Estimated by a model fitted to DFT

{"compound": "ScSb(100)/KAuO₂(010) interface", "method": "estimated r2SCAN+rVV10", "remark": "this method failed a lab check: work of separation", "work of separation [J/m²]": 0.3}